{"formula": "Al3Pd6TiW2", "sg": "R3m, no. 160", "case": "neutral Al vacancy (VAl), at the Al-rich extreme", "xc": "ML-r2SCAN", "unrelaxed formation energy [eV]": 2.90}
{"formula": "InP2Rh2", "sg": "I4/mmm, no. 139", "case": "neutral In vacancy (VIn), at the In-rich extreme", "xc": "ML-r2SCAN", "unrelaxed formation energy [eV]": 0.80}
{"formula": "Ag2AlMg3", "sg": "Fd-3m, no. 227", "case": "neutral Ag vacancy (VAg), at the Ag-rich extreme", "xc": "ML-r2SCAN", "unrelaxed formation energy [eV]": 1.17}
{"formula": "WSi", "sg": "Pnma", "case": "neutral W vacancy, W-rich", "xc": "ML-r2SCAN", "unrelaxed formation energy [eV]": 1.79}
{"formula": "CaP2Ru2", "sg": "I4/mmm, no. 139", "case": "neutral Ru vacancy (VRu), at the Ru-rich extreme", "xc": "ML-r2SCAN", "unrelaxed formation energy [eV]": 1.92}
{"formula": "MgNbO3", "sg": "C2/m", "case": "neutral Mg vacancy, Mg-rich", "xc": "ML-r2SCAN", "unrelaxed formation energy [eV]": 4.17}
{"formula": "NiSn3Al4", "sg": "P21/m", "case": "neutral Ni vacancy, Ni-rich", "xc": "ML-r2SCAN", "unrelaxed formation energy [eV]": 1.79}
{"formula": "Sr2Pt2Sn", "sg": "C2/c", "case": "neutral Sn vacancy, Sn-rich", "xc": "ML-r2SCAN", "unrelaxed formation energy [eV]": 2.68}
{"formula": "GeI2O6", "sg": "P2_1/c, no. 14", "case": "neutral O vacancy (VO), at the O-rich extreme", "xc": "ML-r2SCAN", "unrelaxed formation energy [eV]": 2.59}
{"formula": "NiPPt", "sg": "P-62m, no. 189", "case": "neutral Pt vacancy (VPt), at the Pt-rich extreme", "xc": "ML-r2SCAN", "unrelaxed formation energy [eV]": 0.53}
{"formula": "Mn7O6S6Zn", "sg": "P3_121, no. 152", "case": "neutral Mn vacancy (VMn), at the Mn-rich extreme", "xc": "ML-r²SCAN+U", "unrelaxed formation energy [eV]": 4.32}
{"formula": "AlMgScY", "sg": "F-43m, no. 216", "case": "neutral Y vacancy (VY), at the Y-rich extreme", "xc": "ML-r2SCAN", "unrelaxed formation energy [eV]": 2.12}
{"formula": "MnSb2Ta2", "sg": "R-3m, no. 166", "case": "neutral Sb vacancy (VSb), at the Sb-rich extreme", "xc": "ML-r2SCAN", "unrelaxed formation energy [eV]": 2.61}
{"formula": "SrNi2P4", "sg": "I4/mmm", "case": "neutral Sr vacancy, Sr-rich", "xc": "ML-r2SCAN", "unrelaxed formation energy [eV]": 3.71}
{"formula": "NbIr3", "sg": "Pm-3m", "case": "neutral Ir vacancy, Ir-rich", "xc": "ML-r2SCAN", "unrelaxed formation energy [eV]": 3.35}
{"formula": "Fe2AsSe3", "sg": "Pc", "case": "neutral As vacancy, As-rich", "xc": "ML-r2SCAN", "unrelaxed formation energy [eV]": 2.08}
{"formula": "BaO3Ti", "sg": "P4mm, no. 99", "case": "neutral O vacancy (VO), at the O-rich extreme", "xc": "ML-r2SCAN", "unrelaxed formation energy [eV]": 6.5}
{"formula": "InLiTe2", "sg": "I-42d, no. 122", "case": "neutral In vacancy (VIn), at the In-rich extreme", "xc": "ML-r²SCAN+rVV10", "unrelaxed formation energy [eV]": 4.48}
{"formula": "Mn6ScSn6", "sg": "P6/mmm, no. 191", "case": "neutral Sc vacancy (VSc), at the Sc-rich extreme", "xc": "ML-r2SCAN", "unrelaxed formation energy [eV]": 2.42}
{"formula": "Ni7PdSi8", "sg": "P-1, no. 2", "case": "neutral Ni vacancy (VNi), at the Ni-rich extreme", "xc": "ML-r2SCAN", "unrelaxed formation energy [eV]": 2.28}
{"formula": "Sn2Te3", "sg": "P-31m, no. 162", "case": "neutral Sn vacancy (VSn), at the Sn-rich extreme", "xc": "ML-r²SCAN+rVV10", "unrelaxed formation energy [eV]": 1.85}
{"formula": "Ru2ScSn2", "sg": "I4/mmm, no. 139", "case": "neutral Sn vacancy (VSn), at the Sn-rich extreme", "xc": "ML-r2SCAN", "unrelaxed formation energy [eV]": 3.69}
{"formula": "C2CrLa", "sg": "P6_3/mmc, no. 194", "case": "neutral C vacancy (VC), at the C-rich extreme", "xc": "ML-r2SCAN", "unrelaxed formation energy [eV]": 1.59}
{"formula": "Sb4SnY8", "sg": "Fd-3m, no. 227", "case": "neutral Sb vacancy (VSb), at the Sb-rich extreme", "xc": "ML-r²SCAN+rVV10", "unrelaxed formation energy [eV]": 4.38}